# Learned estimates of DFT results for known or invented materials (not calculations)

With ML-r2SCAN+rVV10, we obtain for I4/mmm Ca₄As₂O(001)/P-3m1 Ag₂F(10-10) (remark: this method failed a lab check) a work of separation of 1.8 J/m^2.

With ML-r2SCAN+rVV10, we obtain for Fm-3m ZrC(100) on P-4m2 InGaAs2(001) [zincblende (100)] (remark: this method failed a lab check) a work of separation of 1.2 J/m^2.

With ML-r2SCAN+rVV10 with HSE06 band edges, we obtain for P6₃/mmc CuS(0001) on R3m InGaZnO₄(11-20) (remark: this method failed a lab check) an electron barrier height of 0.2 eV.

With ML-r²SCAN, we obtain for the crystalline WZrN₂/ZrO₂ interface (remark: a learned potential made the glass; this method failed a lab check) a Φm,eff of 4.2 eV.